Machine-learning estimates, not calculations

When v<sub>Zn</sub>-mediated Be<sub>Zn</sub> diffusion in ZnTe (q=-2) is calculated with ML-predicted HSE, the migration barrier is 1.45 eV.

We ran ML-estimated HSE on a nearest-neighbor W<sub>Mo</sub>–Ga<sub>Mo</sub> pair in 2H-MoS<sub>2</sub> in P6<sub>3</sub>/mmc, No. 194 and found that its binding energy (positive if they attract) (Ga_Mo(-1) + W_Mo(0) → Ga_Mo–W_Mo(-1)) is -0.12 eV.

When boron interstitial migration in AlAs (q=+3) is calculated with ML-predicted r²SCAN, the migration barrier is 0.89 eV.

When interstitial O next to interstitial vanadium (V, which isn't a vacancy) in diamond-cubic Ge in Fd-3m is calculated with ML-HSE, the binding energy (positive if they attract) (between neutral defects) is 0.59 eV.

We ran ML-estimated HSE on a nearest-neighbor Co<sub>i</sub>–Mo<sub>Ga</sub> pair in GaN (remark: shallow levels aren't counted) and found that its transition level above valence band (+1/0) is 2.91 eV.

When B migration by the interstitial mechanism in CdTe in F-43m (zinc-blende, charge -1) is calculated with surrogate r²SCAN, the migration barrier is 0.77 eV.

We ran surrogate HSE on a nearest-neighbor N<sub>i</sub>–As<sub>N</sub> pair in AlN and found that its binding energy (positive if they attract) (As_N(0) + N_i(+1) → As_N–N_i(+1)) is 0.78 eV.

We ran surrogate r²SCAN on v<sub>W</sub>-mediated P<sub>W</sub> diffusion in W and found that its migration barrier is 1.96 eV.